# A fitted model's guesses for real and hypothetical materials (not calculations)

ML-r2SCAN+rVV10 with HSE06 band edges run on BaO-terminated barium titanate (001)/cobalt (0001) interface finished: electron barrier height = 1.4 eV